Estimates, from a fitted model

Columns: ML-estimated elastic constant c44 [GPa]; ML-estimated average atomic volume [Å³]; ML-estimated melting point [kelvin]
Gd<sub>2</sub>BeGeBr<sub>4</sub> = 14.2, 27.9, 1147
V<sub>0.6</sub>Mn<sub>0.4</sub> = 87, 12.72, 1748
ZnCS<sub>3</sub> = 11.2, 19.49, 757
RbTl<sub>3</sub>Te<sub>2</sub>O<sub>8</sub> = 14.8, 18.50, 981
Ag0.69Ge0.31 = 24.6, 17.34, 817
Fe<sub>0.24</sub>Ni<sub>0.76</sub> = 126, 11.14, 1663
YNi<sub>0.46</sub>B<sub>2</sub>CRh<sub>1.54</sub> = 50, 11.95, 1916
HoN<sub>12</sub> = 9.0, 15.58, 502